compound  symmetry  case  theory  remark  transition level above valence band (0/-1) [eV]
corundum-type Mg4Nb2O9  -  Pt_Nb  ML-DFT-HSE06  further charges may be stable  1.49
Li3PO4  Pmn21  N on O's site  ML-r2SCAN with HSE06 band edges  further charges may be stable  3.59